Estimates for ideal, clean interfaces

Pnma GdScO3(100) on Pnma SrTa2O6(001) by ML-predicted r2SCAN+rVV10 -> work of separation 1.65 J/m²
cubic YPt3(100)/tetragonal SrGa4(112) interface by ML-predicted r2SCAN+rVV10 -> work of separation 3.5 J/m²
orthorhombic zinc orthostannate (101) [spinel (111)]/orthorhombic ruthenium diantimonide (010) interface by ML-predicted r2SCAN+rVV10 -> work of separation 0.87 J/m²
P63/mmc Ta2AlC(0001) on P-3m1 MgBe2N2(0001) by ML-predicted r2SCAN+rVV10 (remark: this method failed a lab check: work of separation) -> work of separation 4.09 J/m²
hexagonal Y5Ge3(0001)/cubic Laves phase ScNi2(111) interface by ML-predicted r2SCAN+rVV10 -> work of separation 3.23 J/m²
Tl(0001) on B-ended MgB2(10−14) (aluminium diboride structure) by ML-predicted r2SCAN+rVV10 (remark: this method has passed no lab check, and failed one on pairs that react) -> work of separation 1.13 J/m²
Pm-3m LuPd(100) on Fm-3m NiSi2(111) by ML-predicted r2SCAN+rVV10 -> work of separation 3.36 J/m²
cubic potassium selenide (111)/cubic SiC2N4(111) interface by ML-predicted r2SCAN+rVV10 -> work of separation 1 J/m²